README: all listed values are machine-learned estimates of what the stated method would give and should not be cited as calculations or measurements. Some random noise has been added.

If you need the attachment energy (one extra neutral interstitial joining a neutral cluster, positive if bound) for Ge (Fd-3m) containing Zr at an interstitial site attached to a vacant site bordered by two As in substitutional positions, ML-HSE06 gives about 2.5 eV.
Within the ML-r2SCAN approximation, the interface segregation energy (lowest-energy interface site minus semiconductor bulk site) for an interface between Ru2Si (Co2Si type) and Ge(110) containing an interstitial Ti atom (remark: an idealized interface) takes the value -3.66 eV.
ML-r2SCAN+rVV10 puts the work of adhesion (energy per area to part the interface into relaxed surfaces, leaving the impurity where the energy is lower) for lithium niobate-type LiTaO3(10-10) coated with Ir(001), with 11.4 B atoms per square nanometre at the boundary (remark: this method failed a lab check: a work of adhesion's change between two substrates) at about 2.24 J/m².
Modelling the Ti interstitial and Re substituting for Si on neighbouring sites in silicon with ML-HSE06, one finds that the neutral-pair binding energy (positive when the pair is more stable than its separate neutral parts) is 2.08 eV.
